Estimates for ideal, clean interfaces

Rb2CaH4 (001) (I4/mmm) on PbTiO3 (100) (P4mm) by surrogate r2SCAN+rVV10 → ideal work of separation 0.55 J/m2
V6Si5 (010) (Ibam) on NbAu2 (10-10) (P6/mmm) by surrogate r2SCAN+rVV10 → ideal work of separation 4.43 J/m2
Pd3Sn (100) (Pm-3m) on Cu2CdGeTe4 (001) (I-42m) by surrogate r2SCAN+rVV10 (remark: this method failed a lab check: work of separation) → ideal work of separation 2.03 J/m2
Th (110) (Fm-3m) on K3AuO (100) (Pm-3m) by surrogate r2SCAN+rVV10 (remark: this method failed a lab check: work of separation) → ideal work of separation 1.47 J/m2